Learned estimates of DFT results for known or invented materials

[ML-r2SCAN] tetragonal PrIrAl4Si2 [P4/mmm, No. 123]: plasma frequency ω_p = 3.60 eV
[ML-r2SCAN] orthorhombic Ag5AuIn2 [Pbam, No. 55]: plasma frequency ω_p = 7.58 eV
[ML-r2SCAN] tetragonal Ti5SbP2 [I4/mcm, No. 140]: plasma frequency ω_p = 2.47 eV
[ML-r2SCAN] rhombohedral ordered KCa3In0.5Al0.5 [R-3m, No. 166]: plasma frequency ω_p = 1.60 eV
[ML-r2SCAN+rVV10] Rh2Si2Se [P63/mmc]: plasma frequency ω_p = 4.41 eV
[ML-r2SCAN+rVV10] Nb2VSe6 [Pm-3]: plasma frequency ω_p = 1.21 eV
[ML-r2SCAN] orthorhombic BaNi2Zn5 [Immm, No. 71]: plasma frequency ω_p = 4.58 eV
[ML-r2SCAN+rVV10] Sr3Y3PdSe [Ibam]: plasma frequency ω_p = 1.80 eV